Surrogate-model predictions

Task: estimate the ML-r²SCAN+rVV10 result for the 4H SiC (11-20)/InGaN2 (010) [wurtzite (10-10)] interface.
Answer: ideal work of separation 2.72 J/m^2

Task: estimate the ML-r²SCAN+rVV10 result for the cubic TaN (100)/Nb3Si2 (100) interface.
Answer: ideal work of separation 3.19 J/m^2